Output of a DFT surrogate for materials that may not exist (not first-principles results).

According to ML-r2SCAN+rVV10, a-C₀.₆₄La₀.₁₇N₀.₁₁H₀.₀₈ (ρ = 2.419 g/cm³) (remark: a learned potential made the glass) has a modulus of elasticity of 168 GPa.